Learned estimates of DFT results for possibly hypothetical materials.

According to ML-r2SCAN, a dilute Sb solute in Al (P63/mmc) has an enthalpy of solution from the pure element of 1.34 eV.

At the ML-r2SCAN level, a dilute As solute in Hf (P63/mmc) shows an enthalpy of solution from the pure element of -0.75 eV.